- LaBe₆ThS₈(210) slab (Pm3̄): ML-DFT (r2SCAN) H₂O adsorption energy (r2SCAN) -1.32 eV
- MgRh3 (Imm2), (010) surface: an ML model of the study of adsorption in HSE06+D4 (starting from r²SCAN's structures) adsorption energy of hydrogen from HSE06 with the D4 dispersion correction -1.09 eV
- TiSi₂ (titanium disilicide) (Fddd), (311)-oriented surface: ML-RPBE E_ads of OH (RPBE) -1.22 eV
- Nb₉InCu₆Ni₃(100) slab (I4̄m2): ML-RPBE E_ads of OH (RPBE) -1.56 eV
- ZnZrO₃ (zinc zirconate) (R3̄), (0001)-oriented surface: an ML model of the study of adsorption in HSE06+D4 (starting from r²SCAN+rVV10's structures) adsorption energy of sulfur from HSE06 with the D4 dispersion correction 1.59 eV
- Y₂CuGa(331) slab (Fm3̄m): ML-RPBE E_ad of Cl using RPBE -2.74 eV
- NaW₂O₆(210) slab (Fm3̄m): ML-RPBE E_ad of O using RPBE -0.12 eV
- La₈Rh₃Ir(201̄) slab (Cm): ML-DFT (r2SCAN) CO adsorption energy (r2SCAN) -2.03 eV
- Ru₈Rh(001) slab (I4/mmm): ML-RPBE E_ad of H using RPBE -0.44 eV
- MnRh3Sb4 (P2/m), (001) surface: ML-RPBE E_ad of H using RPBE -0.03 eV
- Er₂Ge₉Ga₃(110) slab (Cmcm): ML-RPBE E_ad of O using RPBE -0.67 eV
- CaZn₂Al₃(011) slab (C2/m): an ML model of the study of adsorption in HSE06 (starting from r²SCAN's structures) chlorine adsorption energy calculated with the HSE06 hybrid functional -1.87 eV
- FeZrSi₄(001) slab (P4/mmm): ML-DFT (r2SCAN) adsorption energy E_ads of S at the r2SCAN level -1.57 eV
- Mo₆Ga₂Al(010) slab (C2/m): an ML model of the study of adsorption in HSE06 (starting from r²SCAN's structures) E_ads of OH (HSE06) -1.18 eV
- Co3Ga2Ge2 (R-3m), (0001) surface: ML-RPBE E_ads of OH (RPBE) 0.05 eV
- MnAl3 (I4/mmm), (112) surface: ML-DFT (r2SCAN) OH adsorption energy (r2SCAN) -0.90 eV